Estimated by a model fitted to DFT

crystal	system	theory	pairing energy (neutral pair from neutral constituents, isolated defects minus complex) [eV]
baddeleyite-type HfO2	Y_Hf–Cu_Hf complex	ML-HSE06	1.12